compound  space group  case  functional  remark  result
Rb4Cr6AgGe2As9  R-3m, rhombohedral  (0001) surface plane  ML-r2SCAN+rVV10  -  surface energy 0.4 J/m2
ZnxCd1−xS (x = 0.5)/GaAs interface, coherently strained to (001)-oriented GaAs  -  -  ML-HSE06 + spin-orbit coupling  this method failed a lab check  electron barrier from the first layer into the second 0.2 eV
Mg3Ga2P4  I-42m  -  ML-r2SCAN  -  hole mass 0.5 m_e
Ni3Al  Pmmn  (021) surface  ML-r2SCAN+rVV10  -  surface energy 2.5 J/m2
amorphous S10Sb7Se3Te80  -  -  ML-r2SCAN+D3  a learned potential made the glass  formation energy 0.1 eV/atom
Mg2ZnMoO6  R3, rhombohedral  300 K  ML-r2SCAN  -  isotopically pure lattice thermal conductivity 4 W/(m K)
Fm-3m Au(111) on P21/c SrNb2O6(101)  -  -  ML-r2SCAN+rVV10  this method failed a lab check  work of separation 0.6 J/m²
Mn2CrTe6  P-31m, trigonal  -  ML-r2SCAN+rVV10  -  plasma frequency 2.9 eV
YxBi1−xScO3 (x = 0.5)/LaxBi1−xScO3 (x = 0.5) interface, coherently strained to (001)-oriented PbZr0.5Hf0.5O3  -  -  an ML model of a dielectric-dependent hybrid + spin-orbit coupling  this method failed a lab check  electron barrier from the first layer into the second -0.3 eV
pyrochlore Y2V2O7  -  300 K  ML-r2SCAN  -  isotopically pure lattice thermal conductivity 2.1 W/(m K)
Y7InS6O6  C2/c  -  ML-HSE06  -  predicted band gap 3.1 eV
RuCo6Ga3  P21/m, monoclinic  -  ML-r2SCAN  -  bulk modulus 192 GPa